Predictions of a model fitted to DFT (not simulated directly):

Pb0.5Ba0.5TiO3/BaTi0.75Sn0.25O3 heterojunction on AgNbO3(001); an ML model of a dielectric-dependent hybrid with spin–orbit coupling (remark: this method failed a lab check); valence band offset of the first layer with respect to the second layer: 1.0 eV